Machine-learning estimates for known or invented materials (not simulated directly).

We ran ML-r2SCAN+rVV10 with HSE06 band edges on the SnO2-ended cubic perovskite-type BaSnO3(001)–Rh(111) interface and found that its E_c − E_F at the interface is 0.33 eV.
We ran ML-r2SCAN with hybrid band edges on the Al0.8Ca0.2O1.02N0.25/4H-SiC interface (remark: a learned potential made the glass; this method failed a lab check) and found that its conduction band offset (Al0.8Ca0.2O1.02N0.25 relative to 4H-SiC) is 0.60 eV.